Within ML-r2SCAN, amorphous Mo94Si6 oxide (remark: a learned potential made the glass) is found to have a static dielectric constant of 12.7.
non-crystalline In$_{0.57}$Si$_{0.31}$Zn$_{0.12}$O$_{1.595}$ was studied in ML-r2SCAN (remark: a learned potential made the glass), where its static dielectric constant equals 11.6.
Within ML-r2SCAN, non-crystalline Nb$_{0.63}$Te$_{0.37}$O$_{2.315}$ (remark: a learned potential made the glass) is found to have a static dielectric constant of 25.8.
non-crystalline Zn$_{0.4}$Sn$_{0.3}$In$_{0.3}$O$_{1.45}$ was studied in ML-r2SCAN (remark: a learned potential made the glass), where its static dielectric constant equals 15.1.